This document contains no calculations or measurements, only machine-learned estimates of what each named method would give. Some random noise has been added.

For aluminum substituting for Ge at the plane of contact between cobalt disilicide and germanium(110) (remark: an idealized interface), we find the ML-r²SCAN segregation energy (best interface site versus semiconductor bulk, negative values favour pile-up) to be -1.19 eV.
We consider magnesium on a host lattice site at the interface of niobium disilicide (CrSi2 type) on SiGe(110) (remark: an idealized interface), for which the ML-r²SCAN segregation energy (minimum dopant energy over interface sites minus its energy within the semiconductor) is -2.2 eV.
For reference, the ML-r²SCAN segregation energy (negative when the best interface site is more stable than a site inside the semiconductor) for hydrogen at an interstitial site where a-Dy0.9Si0.1O1.55 meets SiGe(100) (remark: an idealized interface; a learned potential made the glass) is -2.8 eV.
Within ML-r²SCAN, the segregation energy per atom (most stable interface position minus a position inside the semiconductor) for an interstitial boron atom at the interface of Er5Si3 (Mn5Si3 type) on silicon(111) (remark: an idealized interface) comes to about -3.8 eV.
Density functional theory with ML-r²SCAN puts the interface segregation energy for a single nickel interstitial where a-Ta0.9Nb0.1O2.5 meets silicon(100) (remark: an idealized interface; a learned potential made the glass) at 0.20 eV.
System: the Ti_i defect at the interface of La3In (relaxed from COD 1538828) on silicon(100) (remark: an idealized interface); functional: ML-r²SCAN; energy of segregation (dopant at the optimal interface site minus dopant in the semiconductor): -1.7 eV.
Property: bulk-to-interface transfer energy (dopant energy at the best interface site minus that in the semiconductor); system: the Zn_Si substitutional defect at the interface of silicon(100) with an overlayer of a-ErLaO3 (remark: an idealized interface; a learned potential made the glass); ML-r²SCAN value: 0.00 eV.
Property: segregation energy (energy change on moving the dopant from inside the semiconductor to its most stable interface site); system: the C_Ge substitutional defect at an interface site in the tungsten disilicide (MoSi2 type)/germanium(110) stack (remark: an idealized interface); ML-r²SCAN value: about -1.0 eV.
